Estimates, from a fitted model

Columns: ML-estimated incompressibility [GPa]; ML-estimated temperature of fusion [K]; ML-estimated formation enthalpy [eV/atom]
Gd10Al3BO21: 147 2247 -3.69
Ru2Si: 251 2018 -0.38
VErSe4: 50 1373 -1.21
TaS2H: 52 1244 -0.97
PdNiO2: 179 1709 -0.98
YBrO: 42.9 1657 -3.31
GdEu2H3TeBr2: 34.8 1235 -1.48
GdAs2: 75 1619 -1.07
CuPdO3 (P-1, no. 2): 128 1148 -0.55
MnPd2Ge: 138 1366 -0.50
ordered Ta0.5Nb0.5AsO4 (P4_2/mnm, no. 136): 72 1197 -2.26
LiH6C4BrO6: 14.7 449 -0.87
Cu3C4H6O2: 23.2 536 -0.20
Ga3Ta2Nb8C7: 221 2411 -0.65
MgCrH2N5: 43.2 891 -0.27
Gd2BN3: 143 2021 -1.60
HoBi2: 59 1339 -0.67
NF5: 5.7 108 -0.68
Co0.4SiNi0.6: 176 1292 -0.46
RhPd2: 212 1829 0.04
Zn3PClO4: 73 1347 -1.97
YbO2 (ytterbium dioxide): 177 2248 -3.15
Zn2Cu2IF7: 63 985 -1.98
EuPd2.85Hg0.15S4: 103 1387 -0.94
Ba0.91Sr0.09Mg2 (P6_3/mmc, no. 194): 22.7 875 -0.10
Fe0.22Mg1.78SiO4: 144 1815 -3.09
HgSe0.84S0.16: 56 995 -0.22
La2GeI1.7Ba0.3: 34.2 1426 -1.43
In4Sb2O9: 104 1437 -1.73
Zn1.92Ti1.04Se0.1O3.9: 158 1578 -2.45
FeZrOSi: 174 1865 -1.63
Ni0.32Pt0.68: 249 1745 -0.06